formula, symmetry, theory, remark, result
In0.75Ga0.25As0.8125P0.1875/Ga0.625Al0.375As interface (substrate: In0.3125Ga0.6875As(110)), -, ML-HSE06 + spin-orbit coupling, this method failed a lab check, conduction band lineup (Al0.375Ga0.625As measured from In0.75Ga0.25As0.8125P0.1875) 0.5 eV
Sr3CaPSe2, R3m, ML-HSE06, -, predicted bandgap energy 0.2 eV
La2TiSbO3N3, #4, ML-HSE06, -, predicted bandgap energy 3.0 eV
Na3SrB5O10, #2, ML-r²SCAN, -, ε_inf 2.4